The numbers that follow are not calculations or measurements: all are machine-learned estimates of what the specified method would give. Some random noise has been added.

[surrogate r2SCAN] The segregation energy (final minus initial energy as the dopant leaves the semiconductor interior for the best interface site) for Mg at a site normally held by Si at the Si(001) face beneath a layer of amorphous Zr0.9Al0.1O1.95 (remark: an idealized interface; a learned potential made the glass) is -1.0 eV.
For a system consisting of the Ni(111)/rock salt-type ZrN(110) interface with 2.3e14 Mg atoms per square centimetre (remark: this method has passed no lab check, and failed one on pairs that react), the surrogate r2SCAN+rVV10 relaxed interfacial work of separation is 3.5 J/m2.
Within surrogate r2SCAN+rVV10, the work of separation after relaxation for Ag(111) on RuO2(110) (rutile structure) with H at 3.4 atoms per nm² between them (remark: this method has passed no lab check, and failed one on pairs that react) comes to 1.4 J/m2.
Surrogate r2SCAN+rVV10 puts the separation energy per unit area (after relaxation, impurity kept on the side that minimizes the energy) for the Cr(110)/La2O3(0001) (A-type sesquioxide structure) boundary decorated with an amount of S equivalent to 0.83 ML (remark: this method failed a lab check: a work of adhesion's change between two substrates) at 0.62 J/m².
In the case of a complex of Se substituting for O and the C interstitial at nearest-neighbour separation in In2O3, the pair dissociation energy (energy needed to split the neutral pair into isolated neutral defects) from surrogate HSE06 is -0.2 eV.
With surrogate r2SCAN, the dopant segregation energy for a substitutional S atom at the Si(001) face beneath a layer of HfNi2Si2 (remark: an idealized interface) is -1.78 eV.
